Predictions of a model fitted to DFT (not first-principles results)

Within ML-r2SCAN, a neutral As vacancy in As3S (P42/nbc) (As-rich) is found to have a ΔM_tot of 0.0 Bohr magnetons.

Neutral V_O in Ba2O(SO4) (C2/m, No. 12) (oxygen-rich environment) was studied in ML-r2SCAN, where its ΔM_tot equals 0.0 Bohr magnetons.

Within ML-r2SCAN, a neutral Fe vacancy in Zr2Fe12P7 (P-6) (Fe-rich) is found to have a ΔM_tot of 1.2 Bohr magnetons.

Within ML-r2SCAN, neutral V_N in Y2S2(CN2) (P-3m1, No. 164) (nitrogen-rich environment) is found to have a ΔM_tot of 1.1 Bohr magnetons.

Within ML-r2SCAN, neutral V_Ge in LaAlGeO5 (Pbam, No. 55) (germanium-rich environment) is found to have a ΔM_tot of 0.0 Bohr magnetons.

Within ML-r2SCAN, a neutral Zr vacancy in SnZrO4 (I41md) (Zr-rich) is found to have a ΔM_tot of 1.2 Bohr magnetons.

Within ML-r2SCAN, a neutral Pd vacancy in Sc5Pd4Au (P4/mmm) (Pd-rich) is found to have a ΔM_tot of 0.0 Bohr magnetons.

Neutral V_Hf in Sc2HfO5 (C2/c, No. 15) (hafnium-rich environment) was studied in ML-r2SCAN, where its ΔM_tot equals 0.9 Bohr magnetons.

Within ML-r2SCAN, neutral V_W in WNiP2 (P63/mmc, No. 194) (tungsten-rich environment) is found to have a ΔM_tot of 0.0 Bohr magnetons.

Within ML-r2SCAN+rVV10, a neutral Cd vacancy in MgHg2CdSe4 (I-42m) (Cd-rich) is found to have a ΔM_tot of 0.0 Bohr magnetons.

Within ML-r2SCAN, neutral V_Y in Y3Fe7B2 (R-3m, No. 166) (yttrium-rich environment) is found to have a ΔM_tot of 1.0 Bohr magnetons.

Within ML-r2SCAN, neutral V_As in As2Se2O9 (Cc, No. 9) (arsenic-rich environment) is found to have a ΔM_tot of 1.0 Bohr magnetons.